Surrogate-model predictions for materials that may not exist (not calculations).

Q: What does ML-r2SCAN+rVV10 give for CuZn(110) on Sb2O3(100) (valentinite structure) (remark: this method failed a lab check)?
A: The W_sep is 0.36 J/m².

Q: What does ML-r2SCAN+rVV10 give for AgMg (110)/O-terminated delafossite-type PtCoO2 (0001) (remark: this method failed a lab check)?
A: The W_sep is 3.27 J/m².